Surrogate-model predictions

Nb(111)/ZrGe(001) stack; surrogate r2SCAN+rVV10; ideal work of separation: 3.29 J m⁻²